Estimated by a model fitted to DFT

| Compound | Method | Remark | Result |
|---|---|---|---|
| tetragonal In(110) deposited on rhombohedral KLaTe₂(0001) | estimated r2SCAN+rVV10 | this method failed a lab check: work of separation | work of interfacial separation 0.4 J/m² |
| CuPd(110) on TiO2-ended SrTiO3(001) (cubic perovskite structure) | estimated r2SCAN+rVV10 | this method failed a lab check: a work of adhesion's change between two substrates | work of separation (WoS) 1.3 J/m² |
| rhombohedral CaCN₂(112̄0) deposited on cubic RbF(100) | estimated r2SCAN+rVV10 | - | work of interfacial separation 0.6 J/m² |
| cubic CoSi(100) deposited on tetragonal MgH₂(110) | estimated r2SCAN+rVV10 | this method failed a lab check: work of separation | work of interfacial separation 1.5 J/m² |
| cubic RuAl(110) deposited on cubic NaCl(100) | estimated r2SCAN+rVV10 | this method failed a lab check: work of separation | work of interfacial separation 0.4 J/m² |
| tetragonal SrS₂(112) deposited on cubic ZnTe(100) | estimated r2SCAN+rVV10 | - | work of interfacial separation 0.6 J/m² |
| orthorhombic PtGe₂(110) deposited on cubic GeTe(111) | estimated r2SCAN+rVV10 | this method failed a lab check: work of separation | work of interfacial separation 0.7 J/m² |
| P63/mmc WS2(0001) on P63/mmc YSF(0001) | estimated r2SCAN+rVV10 | - | work of interfacial separation 0.2 J/m² |
| R32 Ni3Se2(01-12) on Pnma SrZrO3(001) | estimated r2SCAN+rVV10 | this method failed a lab check: work of separation | work of interfacial separation 0.9 J/m² |
| I4/mcm TiSb2(110) on P63/mmc Mg(0001) | estimated r2SCAN+rVV10 | - | work of interfacial separation 1.4 J/m² |
| cubic SrTiO₃(110) deposited on cubic LiBr(110) | estimated r2SCAN+rVV10 | - | work of interfacial separation 1.1 J/m² |
| Fd-3m Ti2C(100) on P63/mmc Tb(0001) | estimated r2SCAN+rVV10 | - | work of interfacial separation 2.6 J/m² |
| Fd-3m La2Zr2O7(110) on P-4m2 Si3Ge(112) [diamond structure (110)] | estimated r2SCAN+rVV10 | - | work of interfacial separation 1.3 J/m² |
| orthorhombic Cu₃Ge(100) deposited on cubic Co₂MnSi(111) | estimated r2SCAN+rVV10 | - | work of interfacial separation 3.3 J/m² |
| orthorhombic Sr₂GeSe₄(010) deposited on cubic BaF₂(110) | estimated r2SCAN+rVV10 | - | work of interfacial separation 0.6 J/m² |
| cubic Sr₃SnO(100) deposited on orthorhombic YSi(001) | estimated r2SCAN+rVV10 | - | work of interfacial separation 1.4 J/m² |